Machine-learning estimates, not calculations

zinc-blende ZnSe, nearest-neighbor pair of a F_i interstitial and tellurium at a selenium site by estimated HSE06 (remark: shallow levels aren't counted) => position of the +1/-1 level above the VBM 0.52 eV